Task: estimate the ML-r2SCAN with HSE06 band edges result for an O<sub>i</sub> center in O<sub>8</sub>Sr<sub>6</sub>Zr in Cc (remark: further charges may be stable).
Answer: transition level above valence band (+1/0) 0.72 eV

Q: What does ML-r2SCAN with HSE06 band edges give for a Pr<sub>Ba</sub> center in Ba<sub>2</sub>CaO<sub>6</sub>W in R-3 (remark: further charges may be stable; 4f levels left out)?
A: The transition level above valence band (+1/0) is 3.78 eV.

Q: What does ML-r2SCAN+rVV10 with HSE06 band edges give for a Ba<sub>K</sub> center in K<sub>3</sub>Sb<sub>2</sub>Sc in P-1 (remark: further charges may be stable)?
A: The transition level above valence band (+1/0) is 1.47 eV.

Q: What does ML-r2SCAN with HSE06 band edges give for a Ni<sub>Li</sub> center in LiZn(CO<sub>3</sub>)(OH) in Pmn2<sub>1</sub> (remark: further charges may be stable)?
A: The transition level above valence band (+1/0) is 3.79 eV.

Task: estimate the ML-r2SCAN+rVV10 with HSE06 band edges result for a S<sub>Y</sub> center in AgGeS<sub>3</sub>Y in Pnma (remark: further charges may be stable).
Answer: transition level above valence band (+1/0) 0.45 eV

Q: What does ML-r2SCAN+rVV10 with HSE06 band edges give for Ho on In's site in ZnIn2TeS3 in P1 (remark: further charges may be stable; 4f levels left out)?
A: The transition level above valence band (+1/0) is 0.17 eV.

Task: estimate the ML-r2SCAN with HSE06 band edges result for an Y<sub>i</sub> center in Cu<sub>2</sub>O<sub>7</sub>Y<sub>4</sub> in C2/m (remark: further charges may be stable).
Answer: transition level above valence band (+1/0) 2.69 eV

Q: What does ML-r2SCAN with HSE06 band edges give for Cr on Mg's site in Mg4SiGe7O20 in Cmcm (remark: further charges may be stable)?
A: The transition level above valence band (+1/0) is 3.90 eV.

Q: What does ML-DFT-HSE06 give for Nb on Mn's site in MnSe in F-43m (remark: further charges may be stable)?
A: The transition level above valence band (+1/0) is 1.67 eV.

Task: estimate the ML-r2SCAN+rVV10 with HSE06 band edges result for a S<sub>O</sub> center in C<sub>18</sub>H<sub>32</sub>CdN<sub>6</sub>O<sub>8</sub> in C2 (remark: further charges may be stable).
Answer: transition level above valence band (+1/0) 0.90 eV

Q: What does ML-DFT-HSE06 give for a H<sub>i</sub> center in NSc in Fm-3m (remark: further charges may be stable)?
A: The transition level above valence band (+1/0) is 0.91 eV.

Q: What does ML-DFT-HSE06 give for S on Re's site in Rb2Re3S6 in C2/c (remark: further charges may be stable)?
A: The transition level above valence band (+1/0) is 0.46 eV.

Q: What does ML-r2SCAN+rVV10 with HSE06 band edges give for a H<sub>i</sub> center in Na<sub>2</sub>O<sub>7</sub>S<sub>2</sub> in Pba2 (remark: further charges may be stable)?
A: The transition level above valence band (+1/0) is 3.83 eV.

Task: estimate the ML-r2SCAN with HSE06 band edges result for a Ti<sub>i</sub> center in GaMgO<sub>6</sub>ScTi in P2/m (remark: further charges may be stable).
Answer: transition level above valence band (+1/0) 4.31 eV

Q: What does ML-r2SCAN+rVV10 with HSE06 band edges give for N on S's site in Ag3TaS4 in P-43m (remark: further charges may be stable)?
A: The transition level above valence band (+1/0) is 0.14 eV.

Task: estimate the ML-DD-RSH-CAM result for a La<sub>Sc</sub> center in O<sub>3</sub>Sc<sub>2</sub> in C2/m (remark: further charges may be stable).
Answer: transition level above valence band (+1/0) 1.24 eV

Q: What does ML-DD-RSH-CAM give for a C<sub>Se</sub> center in BaSe<sub>3</sub> in P-42<sub>1</sub>m (remark: further charges may be stable)?
A: The transition level above valence band (+1/0) is 0.69 eV.

Task: estimate the ML-DD-RSH-CAM result for a N<sub>i</sub> center in CN<sub>2</sub>Zn in P-1 (remark: further charges may be stable).
Answer: transition level above valence band (+1/0) 1.56 eV

Task: estimate the ML-DFT-HSE06 result for interstitial F in Ga2Pt4Br7F15 in P63mc (remark: further charges may be stable).
Answer: transition level above valence band (+1/0) 0.71 eV

Task: estimate the ML-r2SCAN+rVV10 with HSE06 band edges result for a Fe<sub>Ge</sub> center in Ca<sub>4</sub>GeTe<sub>5</sub> in R-3m (remark: further charges may be stable).
Answer: transition level above valence band (+1/0) 0.40 eV

Q: What does ML-r2SCAN with HSE06 band edges give for a Si<sub>P</sub> center in CuNa<sub>2</sub>P in Pnma (remark: further charges may be stable)?
A: The transition level above valence band (+1/0) is 0.03 eV.

Q: What does ML-r2SCAN with HSE06 band edges give for Nd on Cu's site in Cu2BeSnSe4 in I-42m (remark: further charges may be stable; 4f levels left out)?
A: The transition level above valence band (+1/0) is 0.60 eV.

Task: estimate the ML-DD-RSH-CAM result for N on S's site in La3CuSiS7 in P63 (remark: further charges may be stable).
Answer: transition level above valence band (+1/0) 0.72 eV

Task: estimate the ML-DFT-HSE06 result for a La<sub>Ba</sub> center in BaGa<sub>4</sub>O<sub>7</sub> in Pmn2<sub>1</sub> (remark: further charges may be stable).
Answer: transition level above valence band (+1/0) 4.56 eV

Q: What does ML-r2SCAN with HSE06 band edges give for an I<sub>Se</sub> center in ordered CuInSe<sub>1.5</sub>S<sub>0.5</sub> in C2 (remark: further charges may be stable)?
A: The transition level above valence band (+1/0) is 0.89 eV.

Q: What does ML-r2SCAN with HSE06 band edges give for a Sr<sub>Ga</sub> center in AsGaHgS in R3m (remark: further charges may be stable)?
A: The transition level above valence band (+1/0) is 0.13 eV.

Q: What does ML-DFT-HSE06 give for F on O's site in TiSnO4 in I41md (remark: further charges may be stable)?
A: The transition level above valence band (+1/0) is 3.18 eV.

Q: What does ML-DFT-HSE06 give for a S<sub>Zn</sub> center in ordered ZnSe<sub>0.75</sub>S<sub>0.25</sub> in Pmn2<sub>1</sub> (remark: further charges may be stable)?
A: The transition level above valence band (+1/0) is 0.42 eV.

Task: estimate the ML-DFT-HSE06 result for a Sb<sub>Sn</sub> center in Se<sub>2</sub>Sn in P-3m1 (remark: further charges may be stable).
Answer: transition level above valence band (+1/0) 0.83 eV

Q: What does ML-DFT-HSE06 give for F on Te's site in NaAlTeS in C2/c (remark: further charges may be stable)?
A: The transition level above valence band (+1/0) is 2.07 eV.

Task: estimate the ML-DFT-HSE06 result for W on Nb's site in Li8PNb7O24 in R3 (remark: further charges may be stable).
Answer: transition level above valence band (+1/0) 4.03 eV

Task: estimate the ML-DFT-HSE06 result for an Al<sub>Be</sub> center in BeCd<sub>4</sub>Se<sub>5</sub> in I-4 (remark: further charges may be stable).
Answer: transition level above valence band (+1/0) 1.98 eV